Estimated by a model fitted to DFT

{"formula": "tetragonal copper tungsten sulfide (001)/rock-salt lithium fluoride (100) stack", "xc": "estimated r2SCAN+rVV10", "interface separation energy [J/m^2]": 0.2}
{"formula": "P63/mmc Ti2GaN(0001) on Cmcm BaPdS2(010)", "xc": "estimated r2SCAN+rVV10", "remark": "this method failed a lab check: work of separation", "interface separation energy [J/m^2]": 3.15}
{"formula": "P63/mmc AuSn(10-11) on Pm-3m YPd3(100)", "xc": "estimated r2SCAN+rVV10", "interface separation energy [J/m^2]": 2.79}
{"formula": "orthorhombic diniobium carbide (100)/tetragonal zirconium silicon sulfide (001) stack", "xc": "estimated r2SCAN+rVV10", "interface separation energy [J/m^2]": 2.19}
{"formula": "hexagonal Nb₃Se₄(112̄0)/cubic boron arsenide (111)B stack", "xc": "estimated r2SCAN+rVV10", "remark": "this method failed a lab check: work of separation", "interface separation energy [J/m^2]": 0.82}
{"formula": "P4/mmm MnIr(112) on R-3m B6P(10-11)", "xc": "estimated r2SCAN+rVV10", "remark": "this method failed a lab check: work of separation", "interface separation energy [J/m^2]": 3.71}
{"formula": "hexagonal Nb₅N₆(101̄0)/hexagonal LaZn₅(101̄0) stack", "xc": "estimated r2SCAN+rVV10", "interface separation energy [J/m^2]": 2.79}
{"formula": "hcp erbium(0001)/rhombohedral barium hexafluorogermanate (112̄0) stack", "xc": "estimated r2SCAN+rVV10", "remark": "this method failed a lab check: work of separation", "interface separation energy [J/m^2]": 2.96}
{"formula": "Pm-3m ScPt(110) on Fm-3m CoSi2(110)", "xc": "estimated r2SCAN+rVV10", "interface separation energy [J/m^2]": 2.99}
{"formula": "pyrite-type palladium diarsenide (111)/rhombohedral Sb₂Te₂Se(0001) stack", "xc": "estimated r2SCAN+rVV10", "remark": "this method failed a lab check: work of separation", "interface separation energy [J/m^2]": 0.77}
{"formula": "cubic niobium nitride (100)/orthorhombic Ba₂ZnSb₂(010) stack", "xc": "estimated r2SCAN+rVV10", "remark": "this method failed a lab check: work of separation", "interface separation energy [J/m^2]": 0.94}
{"formula": "P21/c Ba2Bi2O5(100) on I41/amd CaCrO4(100)", "xc": "estimated r2SCAN+rVV10", "interface separation energy [J/m^2]": 0.64}
{"formula": "stannite Cu₂CdSnTe₄(001)/hexagonal zinc oxide (101̄0) stack", "xc": "estimated r2SCAN+rVV10", "interface separation energy [J/m^2]": 0.63}
{"formula": "rhombohedral nickel(II) sulfide (022̄1)/L21 Co₂FeGa(100) stack", "xc": "estimated r2SCAN+rVV10", "interface separation energy [J/m^2]": 2.77}
{"formula": "β′-NbRu(111)/cubic FeNi₃(110) stack", "xc": "estimated r2SCAN+rVV10", "interface separation energy [J/m^2]": 4.68}
{"formula": "trigonal CaZn₂P₂(101̄1)/trigonal Ce₂N₂Se(011̄1) stack", "xc": "estimated r2SCAN+rVV10", "interface separation energy [J/m^2]": 1.48}